Estimates for ideal, clean interfaces

formula, functional, remark, result
Ir3Si4(100) [Pnma] with a lead(100) [Fm-3m] overlayer, ML-estimated r²SCAN+rVV10, -, separation work 1.69 J m⁻²
tungsten(110) [Im-3m] with a tantalum dioxide (110) [P42/mnm] overlayer, ML-estimated r²SCAN+rVV10, -, separation work 2.87 J m⁻²
Pm-3m SrTl(110) on Pnma HfSi(001), ML-estimated r²SCAN+rVV10, -, separation work 1.61 J m⁻²
I-42d CuInSe2(110) on Fm-3m Mg2Sn(110), ML-estimated r²SCAN+rVV10, -, separation work 0.82 J m⁻²
FeNi(101) [P4/mmm] with a cobalt disilicide (110) [Fm-3m] overlayer, ML-estimated r²SCAN+rVV10, -, separation work 4.14 J m⁻²
KYS2(0001) [R-3m] with a barium triselenide (100) [P-421m] overlayer, ML-estimated r²SCAN+rVV10, -, separation work 0.4 J m⁻²
P213 PtAl(110) on R-3m LiPb(11-20), ML-estimated r²SCAN+rVV10, -, separation work 2.07 J m⁻²
tantalum iridium telluride (001) [Pmn21] with a gold(110) [Fm-3m] overlayer, ML-estimated r²SCAN+rVV10, -, separation work 0.96 J m⁻²
strontium nitride bromide (10-14) [R-3m] with a NbIr(100) [P4/mmm] overlayer, ML-estimated r²SCAN+rVV10, this method failed a lab check: work of separation, separation work 2.05 J m⁻²
Fm-3m Pt(110) on Fm-3m LiF(100), ML-estimated r²SCAN+rVV10, this method failed a lab check: work of separation, separation work 0.45 J m⁻²
Sr2Ru3O10(10-1) [C2/m] with a Zr2InN(0001) [P63/mmc] overlayer, ML-estimated r²SCAN+rVV10, -, separation work 7.07 J m⁻²
ScAlN2(100) [Pmc21] [wurtzite (11-20)] with a BaAg5(0001) [P6/mmm] overlayer, ML-estimated r²SCAN+rVV10, this method failed a lab check: work of separation, separation work 1.3 J m⁻²
CuPd(110) coating on Al-terminated Nb2AlC(0001) (211 MAX type), ML-estimated r²SCAN+rVV10, "this method has passed no lab check, and failed one on pairs that react", ideal work of separation (W_sep) 4.25 J m⁻²
P21/m MoTe2(001) on Fm-3m HgF2(111), ML-estimated r²SCAN+rVV10, this method failed a lab check: work of separation, separation work 0.44 J m⁻²
bismuth metasilicate (100) [Cmc21] with an AlGa3N4(010) [Cm] [wurtzite (11-20)] overlayer, ML-estimated r²SCAN+rVV10, -, separation work 2.56 J m⁻²
yttrium oxide (110) [Ia-3] with an yttrium dodecaboride (110) [Fm-3m] overlayer, ML-estimated r²SCAN+rVV10, this method failed a lab check: work of separation, separation work 2.3 J m⁻²